formula, functional, remark, result
C2/m In2Si2O7(110) on P-3m1 Sm2O2S(01-11), ML-r2SCAN+rVV10 with HSE06 band edges, 4f levels left out, valence-band edge of In2Si2O7 above that of Sm2O2S -2.0 eV
cubic CdF2 (111) on trigonal SnSe2 (0001), ML-r2SCAN+rVV10 with HSE06 band edges, -, valence-band edge of CdF2 above that of SnSe2 -2.8 eV
cubic SrF2 (110) on ε-GaSe (0001), ML-r2SCAN+rVV10 with HSE06 band edges, -, valence-band edge of SrF2 above that of GaSe -3.3 eV
monoclinic PbTi3O7 (001) on hexagonal InS (0001), ML-r2SCAN+rVV10 with HSE06 band edges, -, valence-band edge of PbTi3O7 above that of InS -0.6 eV